Predictions of a model fitted to DFT for real and hypothetical materials

With ML-HSE06 with spin–orbit coupling, we obtain for InAs0.1875P0.8125/InAs on InAs(110) (remark: this method failed a lab check) an electron barrier from the first layer into the second of -0.2 eV.
Calculations on O migration by the vacancy mechanism in AlNbO4 [P21/c] (charge: -2, path: the easiest) with ML-r2SCAN on a learned potential's paths yield a migration barrier of 1.1 eV.
With ML-r²SCAN, we obtain for Hf4SiW2Au [P1] a plasma frequency of 2.8 eV.
With ML-HSE06, we obtain for Li incorporated on the Sr sublattice in monoclinic Sr₂ZnTe₃ [Cc] (remark: further charges may be stable) a transition level above valence band (0/-1) of 0.2 eV.
With ML-r2SCAN+rVV10, we obtain for 83SnO₂–12.9Ga₂O₃–4.1In₂O₃ glass (mol%) (remark: a learned potential made the glass) a Young's modulus of 129 GPa.
Calculations on BaN4 [Pnma] with ML-r²SCAN yield a phonon-limited resistivity at 300 K of 48 μΩ cm.
Calculations on a neutral O vacancy defect in tetragonal Na₉O₃(PO₄) [I4/m] (O-rich) with ML-r²SCAN yield a formation energy of 4.3 eV.
With ML-r²SCAN, we obtain for AlGeCN [Pmn21] an electron effective mass of 0.3 electron masses.